Approximate values: calculated results with some random noise added.

Approximate r²SCAN puts the energy required to form a vacancy for migration of the Ge_{Ru}–V_{Ru} pair in hcp ruthenium metal at 2.64 eV.
Question: For migration of the Re_{Ru}–V_{Ru} pair in hcp ruthenium metal, what is the energy required to form a vacancy in approximate r²SCAN? Answer: 3.40 eV.
At the approximate r²SCAN level, the energy required to form a vacancy for migration of the Al_{Ta}–V_{Ta} pair in bcc tantalum metal is 3.08 eV.
Method: approximate r²SCAN; property: energy required to form a vacancy; structure: vacancy-mediated vanadium diffusion on the copper sublattice in fcc copper; value: 1.0 eV.
Estimated energy required to form a vacancy for migration of the Ru_{Ag}–V_{Ag} pair in fcc elemental silver (approximate r²SCAN): about 0.67 eV.
The energy required to form a vacancy that approximate r²SCAN assigns to migration of the Au_{Nb}–V_{Nb} pair in bcc niobium metal is about 2.96 eV.
Approximate r²SCAN puts the energy required to form a vacancy for migration of the Cr_{Ni}–V_{Ni} pair in fcc nickel at about 1.95 eV.
Within approximate r²SCAN, the energy required to form a vacancy for migration of the Mn_{Ag}–V_{Ag} pair in fcc elemental silver comes to 1.10 eV.
If approximate r²SCAN is used for migration of the Ge_{Mo}–V_{Mo} pair in bcc molybdenum, the resulting energy required to form a vacancy is 2.9 eV.
[approximate r²SCAN] The energy required to form a vacancy for migration of the Pt_{Ti}–V_{Ti} pair in hcp titanium is about 2.2 eV.
Our approximate r²SCAN estimate of the energy required to form a vacancy for migration of the Ti_{W}–V_{W} pair in bcc tungsten is about 4.03 eV.
In the case of Co migration by the vacancy mechanism in Cu (Fm-3m, fcc, on Cu's site, paired with a vacancy of Cu), the energy required to form a vacancy from approximate r²SCAN is 0.89 eV.
In the approximate r²SCAN description of migration of the Mg_{Nb}–V_{Nb} pair in bcc niobium metal, the energy required to form a vacancy is 2.70 eV.
Checked the approximate r²SCAN energy required to form a vacancy for migration of the Mn_{Ni}–V_{Ni} pair in fcc nickel and got 1.47 eV.
Based on approximate r²SCAN, the energy required to form a vacancy for migration of the Al_{Rh}–V_{Rh} pair in fcc metallic rhodium is estimated at about 1.6 eV.
Result for migration of the Sn_{Au}–V_{Au} pair in fcc gold, approximate r²SCAN level, energy required to form a vacancy: 0.6 eV.
